Estimates, from a fitted model

compound | ML-estimated heat conductivity [W/mK]
bismuth magnesium selenide (Bi2MgSe4) | 0.91
Mg2OTe | 3.71
Mg2Ge0.43Si0.57 | 4.04
cerium gallium bismuth sulfide (Ce4GaBiS9) (space group #41) | 0.76
AgPS2 | 0.72
copper cobalt tin sulfide (CuCo0.2Sn1.8S4) | 1.28
K2ZrSeO6 | 4.40
Sr3NbCrPb2O10 | 1.05
vanadium aluminum oxide (VAlO4) (space group #136) | 5.3
SrTe2 | 1.42
Nd4O3N2 | 2.27
strontium aluminum boride (Sr5Al2B6) | 3.79
Ba1.01Bi0.04AgSb0.96 | 1.89
Ba2ScNb2PO11 | 1.24
NiSbPd (space group #216) | 27.3
gallium antimonide (GaSb2) | 4.43
Cd0.71Zn0.29S0.5Se0.5 | 3.82
Cd0.92Mg0.08Se | 3.44
Lu3Tb3Te2Cd2O15 | 1.06
CrSeBr | 3.70
Al2K12Ge3PbO16 | 1.16
Sn2SeI2 | 0.50
Cs3Zr6.6Co0.4BCl20 | 0.92
Ba-Zn-Bi compound BaZn2Bi2 (space group #164) | 1.59
BaAg2SiS4 | 0.54
cesium potassium bismuth bromide (Cs2KBiBr6) | 0.308
In2Co6Te3O18 | 3.88
Ho2S2.94Te0.06 | 1.61
Al0.7In0.3As | 8.7
BaAs2Sn | 1.67
thallium lutetium telluride (TlLuTe2) | 0.99
Si2Bi2O7 (space group C2/m) | 2.26